ML-DD-RSH-CAM gives a vacancy on the tellurium sublattice (V$_\text{Te}$) in ZnBe$_3$Te$_4$ (P$\bar{4}$3m, no. 215) (remark: further charges may be stable) a (-1/0) charge transition level above the VBM of 1.99 eV. ML-r2SCAN with HSE06 band edges predicts that substitutional magnesium on the hydrogen site (Mg$_\text{H}$) in C$_{10}$H$_{26}$O$_6$P$_2$Sn (P$\bar{1}$, no. 2) (remark: further charges may be stable) has a (-1/0) charge transition level above the VBM of 4.69 eV. ML-r2SCAN with HSE06 band edges gives a copper-on-zinc antisite (Cu$_\text{Zn}$) in ZnCuScS$_3$ (Cmcm, no. 63) (remark: further charges may be stable) a (-1/0) charge transition level above the VBM of 0.27 eV. ML-r2SCAN with HSE06 band edges gives substitutional manganese on the titanium site (Mn$_\text{Ti}$) in Ca$_2$Ti$_3$O$_8$ (C2/m, no. 12) (remark: further charges may be stable) a (-1/0) charge transition level above the VBM of 3.08 eV. ML-HSE06 predicts that substitutional antimony on the lead site (Sb$_\text{Pb}$) in PbGeS$_2$ (R3m, no. 160) (remark: further charges may be stable) has a (-1/0) charge transition level above the VBM of 0.59 eV. ML-r2SCAN+rVV10 with HSE06 band edges gives substitutional nitrogen on the sulfur site (N$_\text{S}$) in Sn$_2$SiS$_4$ (P2$_1$/c, no. 14) (remark: further charges may be stable) a (-1/0) charge transition level above the VBM of 0.44 eV. ML-DD-RSH-CAM predicts that substitutional nickel on the calcium site (Ni$_\text{Ca}$) in CaSiO$_3$ (C2/c, no. 15) (remark: further charges may be stable) has a (-1/0) charge transition level above the VBM of 6.74 eV. ML-r2SCAN+rVV10 with HSE06 band edges gives P on S's site in Mg3SSe2 (Cc) (remark: further charges may be stable) a (-1/0) charge transition level above the VBM of 1.68 eV. ML-r2SCAN+rVV10 with HSE06 band edges predicts that As on Te's site in Zn4Te3Se (P-43m) (remark: further charges may be stable) has a (-1/0) charge transition level above the VBM of 0.13 eV. ML-r2SCAN with HSE06 band edges gives substitutional nitrogen on the selenium site (N$_\text{Se}$) in bytízite (Cu$_3$SbSe$_3$) (remark: further charges may be stable) a (-1/0) charge transition level above the VBM of 0.00 eV. ML-r2SCAN+rVV10 with HSE06 band edges gives S on B's site in BeB4S7 (C2) (remark: further charges may be stable) a (-1/0) charge transition level above the VBM of 1.68 eV. ML-DD-RSH-CAM gives a boron-on-silicon antisite (B$_\text{Si}$) in Si$_3$BC$_3$N (R3m, no. 160) (remark: further charges may be stable) a (-1/0) charge transition level above the VBM of 0.38 eV. ML-HSE06 gives substitutional germanium on the silicon site (Ge$_\text{Si}$) in monoclinic Ba$_2$MgSi$_2$O$_7$ (remark: further charges may be stable) a (-1/0) charge transition level above the VBM of 5.61 eV. ML-PBE0 predicts that Al on Si's site in Si3N4 (P63/m) (remark: further charges may be stable) has a (-1/0) charge transition level above the VBM of 0.81 eV. ML-HSE06 predicts that a vacancy on the lithium sublattice (V$_\text{Li}$) in LiHo$_3$Ge$_2$O$_8$F$_2$ (C2/c, no. 15) (remark: further charges may be stable; 4f levels left out) has a (-1/0) charge transition level above the VBM of 0.91 eV. ML-HSE06 predicts that F on O's site in La2(SeO3)3 (Pnma) (remark: further charges may be stable) has a (-1/0) charge transition level above the VBM of 2.58 eV.